# Values estimated by a neural network

According to ML-r²SCAN, the (10-11) surface of Ba3Y(BO3)3 in R-3 (from the bulk band edges) has an ionization potential of 5.86 eV.
At the ML-HSE level, the (0001) surface of Al6Co4Au5Br18F27 in P-3m1 (from the bulk band edges) shows an ionization potential of 8.21 eV.
At the ML-HSE level, a (110)-oriented surface of Sb3O4F in Pm-3m (from the bulk band edges) shows an ionization potential of 5.75 eV.
According to ML-HSE, a (001)-oriented surface of ordered Mg0.4Cd0.2Zn0.4Se in I-4m2 (from the bulk band edges) has an ionization potential of 6.21 eV.
At the ML-HSE level, a (001)-oriented surface of Y7Ti3NiTe14 in P-1 (from the bulk band edges) shows an ionization potential of 4.74 eV.
At the ML-HSE level, the (10-11) surface of CsNdS2 in P63/mmc (from the bulk band edges) (remark: 4f levels left out) shows an ionization potential of 4.72 eV.
At the ML-HSE level, a (001)-oriented surface of AgPb4(AsO4)6 in P-1 (from the bulk band edges) shows an ionization potential of 9.04 eV.
According to ML-r²SCAN, the (110) surface of SbO(VO4) in C2/c (from the bulk band edges) has an ionization potential of 10.23 eV.
At the ML-r²SCAN+rVV10 level, a (001)-oriented surface of CaIrF6 in P42/mmc (from the bulk band edges) shows an ionization potential of 7.32 eV.
According to ML-HSE, a (10-12)-oriented surface of ordered MgSe0.5S0.5 in P3m1 (from the bulk band edges) has an ionization potential of 6.81 eV.
According to ML-r²SCAN, a (010)-oriented surface of Ba2LaAg5Se6 in C2/m (from the bulk band edges) has an ionization potential of 4.68 eV.
At the ML-HSE level, a (100)-oriented surface of RbTaGa2O6 in Pmn21 (from the bulk band edges) shows an ionization potential of 7.09 eV.
According to ML-r²SCAN, a (010)-oriented surface of Gd2W4O15 in P-1 (from the bulk band edges) has an ionization potential of 8.19 eV.
According to ML-HSE, a (010)-oriented surface of silver tellurate in Fddd (from the bulk band edges) has an ionization potential of 7.34 eV.
At the ML-r²SCAN level, a (0001)-oriented surface of neodymium(III) sulfide in P-3m1 (from the bulk band edges) (remark: 4f levels left out) shows an ionization potential of 6.48 eV.
According to ML-HSE, a (311)-oriented surface of Rb5NpO6 in C2/m (from the bulk band edges) has an ionization potential of 4.32 eV.
At the ML-HSE level, a (110)-oriented surface of indium vanadate in I41/amd (from the bulk band edges) shows an ionization potential of 9.30 eV.
According to ML-HSE, a (100)-oriented surface of silver indium diphosphate in P21/c (from the bulk band edges) has an ionization potential of 8.15 eV.
At the ML-HSE level, a (10-2)-oriented surface of Tl2Co(CO3)2·4H2O in P21/c (from the bulk band edges) shows an ionization potential of 5.90 eV.
At the ML-HSE level, a (010)-oriented surface of YAl3N4 in Pmn21 (from the bulk band edges) shows an ionization potential of 4.39 eV.
According to ML-HSE, a (001)-oriented surface of Sc(TeO3)F in P-1 (from the bulk band edges) has an ionization potential of 7.00 eV.
According to ML-HSE, a (01-12)-oriented surface of Ca4NiO6 in R-3c (from the bulk band edges) has an ionization potential of 3.53 eV.
At the ML-r²SCAN+U level, a (103)-oriented surface of Ba3Sc2O6 in I4/mmm (from the bulk band edges) shows an ionization potential of 3.38 eV.
At the ML-HSE level, a (103)-oriented surface of DyBi2S4Br in P4/mmm (from the bulk band edges) (remark: 4f levels left out) shows an ionization potential of 6.18 eV.
At the ML-r²SCAN+rVV10 level, the (110) surface of CaSbAsO4 in C2/c (from the bulk band edges) shows an ionization potential of 5.74 eV.
According to ML-r²SCAN, a (110)-oriented surface of Ag16Ga8B8OS31 in P1 (from the bulk band edges) has an ionization potential of 5.86 eV.
According to ML-HSE, the (110) surface of Ga2GeSe in I-42d (from the bulk band edges) has an ionization potential of 5.24 eV.
At the ML-HSE level, the (110) surface of K2SrMgO3 in I41/amd (from the bulk band edges) shows an ionization potential of 3.84 eV.
At the ML-r²SCAN level, a (01-16)-oriented surface of CaMg3Se4 in P-3m1 (from the bulk band edges) shows an ionization potential of 5.20 eV.
At the ML-HSE level, a (101)-oriented surface of TaAlSi2Sb4O14 in P21 (from the bulk band edges) shows an ionization potential of 7.36 eV.
According to ML-HSE, a (103)-oriented surface of silver pertechnetate in I41/amd (from the bulk band edges) has an ionization potential of 7.96 eV.
At the ML-r²SCAN level, a (1-10)-oriented surface of C14H14ClNO6 in P-1 (from the bulk band edges) shows an ionization potential of 5.73 eV.